These calculated values have been blurred a little, so none is exact

{"formula": "4H-SiC", "sg": "P63mc", "case": "substitutional Be on the Si site and the Ga-on-Si substitution on neighbouring sites", "xc": "approximate HSE06", "complex binding energy for total charge 0 [eV]": -0.01}
{"formula": "α-Al2O3", "case": "Mg on Al's site next to Zn on Al's site", "xc": "approximate HSE06", "binding energy (positive if they attract) (Mg_Al(-1) + Zn_Al(0) → Mg_Al–Zn_Al(-1)) [eV]": 0.51}
{"formula": "InGaZnO4", "sg": "P2/m", "case": "interstitial F next to interstitial F, an ordered alloy", "xc": "approximate HSE06", "depth of the 0/-2 level below the CBM [eV]": 1.49}
{"formula": "m-HfO2", "case": "1NN complex of the La-on-Hf substitution with a single Zr atom replacing Hf", "xc": "approximate HSE06", "binding energy with the Fermi level at mid-gap [eV]": -0.3}
{"formula": "GeO2", "case": "Ge-site Nb with an adjacent Ge vacancy carrying total charge -3, rutile", "xc": "approximate r2SCAN", "rate-limiting migration barrier (along [0 0 1]) [eV]": 4.61}
{"formula": "diamond cubic Si", "case": "first-neighbour pair formed by Al at a site normally held by Si and substitutional Bi on the Si site", "xc": "approximate HSE06", "E_B (neutral) [eV]": 1.74}
{"formula": "tetragonal SrTiO3", "case": "Mg_Ti-Na_Sr complex", "xc": "approximate HSE06", "remark": "sensitive to the host's soft mode; the perfect host can distort, which the reference lacks; the host may rearrange around Mg_Ti–Na_Sr(0); the host may rearrange around Mg_Ti(0)", "binding energy of the pair in charge state 0 [eV]": 0.72}
{"formula": "β-Ga2O3", "case": "Be occupying one Ga site in the first coordination shell of Be substituting for Ga", "xc": "approximate HSE06", "thermodynamic -1/-2 level above the valence band [eV]": 1.24}
{"formula": "bixbyite In2O3", "case": "single Zn atom replacing In in the first coordination shell of Sn substituting for In", "xc": "approximate HSE06", "binding energy of the complex formed via Sn_In(+1) + Zn_In(0) → Sn_In–Zn_In(+1) [eV]": 0.57}
{"formula": "zircon-type HfSiO4", "case": "nearest-neighbour pair of B substituting for Si and Y on the Hf sublattice", "xc": "approximate HSE06", "binding energy (positive if they attract) (B_Si(0) + Y_Hf(-1) → B_Si–Y_Hf(-1)) [eV]": 0.24}
{"formula": "rhombohedral LaAlO3", "sg": "R-3c", "case": "N on O's site next to a vacancy of Al", "xc": "approximate HSE06", "remark": "the host may rearrange around v_Al(-1)", "pair binding energy (N_O(+3) + v_Al(-1) → N_O–v_Al(+2)) [eV]": 5.98}
{"formula": "HfZrO4", "sg": "Pc", "case": "carbon on the oxygen site next to strontium substituting for hafnium, an ordered alloy", "xc": "approximate HSE06", "0/-1 level relative to the VBM [eV]": 3.53}
{"formula": "wurtzite GaN", "sg": "P63mc", "case": "B on Ga's site next to C on N's site", "xc": "approximate HSE06", "remark": "B_Ga–C_N(+4) has rearranged away from the named sites; the host may rearrange around C_N(+3)", "stabilization energy of the pair in B_Ga(+1) + C_N(+3) → B_Ga–C_N(+4) [eV]": 2.22}
{"formula": "α-quartz SiO2", "case": "B substituting for Si paired with C at a Si site", "xc": "approximate HSE06", "binding energy when E_F lies at mid-gap [eV]": -0.23}
{"formula": "MoS2", "sg": "P63/mmc", "case": "substitutional Se on the S sublattice diffusing with a S vacancy, q = 0, bulk 2H", "xc": "approximate r2SCAN", "remark": "At the highest saddle the closed shell isn't the lowest electronic state; If the spin changes on the way, to 2 unpaired electrons, the barrier in r2SCAN could be as low as 2.49 eV; If the spin changes on the way, to 2 unpaired electrons, the barrier in HSE06 could be as low as 2.41 eV", "migration enthalpy (within the (0 0 1) plane) [eV]": 2.3}
{"formula": "wurtzite AlN", "case": "Y-on-Al substitution with Be on the Al sublattice as its nearest neighbour", "xc": "approximate HSE06", "remark": "the host may rearrange around Be_Al–Y_Al(+1)", "energy lowering upon pairing, Be_Al(0) + Y_Al(+1) → Be_Al–Y_Al(+1) [eV]": 0.33}
{"formula": "cubic Y2O3", "sg": "Ia-3", "case": "interstitial H next to interstitial H", "xc": "approximate HSE06", "0/-2 charge-state transition energy above the VBM [eV]": 4.24}
{"formula": "wurtzite ZnO", "sg": "P63mc", "case": "Na on the Zn site next to the Zn vacancy", "xc": "approximate HSE06", "remark": "a level of Na_Zn may be missing", "binding energy (positive if they attract) (Fermi level at the conduction band's bottom) [eV]": -0.56}
{"formula": "tungstenite (WS2)", "sg": "P63/mmc", "case": "nearest-neighbour configuration of a vacancy on the S sublattice and C substituting for S", "xc": "approximate HSE06", "thermodynamic 0/-1 level above the valence band [eV]": 1.1}
{"formula": "SiGe, ordered as zinc blende (the real alloy is random)", "case": "interstitial Hf carrying total charge 0, unpaired electrons: 2", "xc": "approximate r2SCAN", "remark": "If the spin changes on the way, to 0 unpaired electrons, the barrier in HSE06 could be as low as 1.75 eV", "migration barrier (in all three dimensions) [eV]": 1.68}
{"formula": "baddeleyite (ZrO2)", "case": "N_O-H_i pair", "xc": "approximate HSE06", "binding energy of the pair in charge state +2 [eV]": 0.9}
{"formula": "BN", "sg": "F-43m", "case": "migration of interstitial zirconium, zinc-blende, charge +2", "xc": "approximate r2SCAN", "migration barrier (in all three dimensions) [eV]": 4.12}
{"formula": "litharge-type SnO", "case": "first-neighbour pair formed by Y substituting for Sn and Y on the Sn sublattice", "xc": "approximate HSE06", "complex binding energy with E_F at mid-gap [eV]": 0.15}
{"formula": "zinc-blende CdTe", "case": "As on Te's site next to P on Te's site", "xc": "approximate HSE06", "remark": "a lower state of As_Te–P_Te(+1) may be missing; the host may rearrange around P_Te(+1)", "binding energy of the pair in charge state +1 [eV]": 0.8}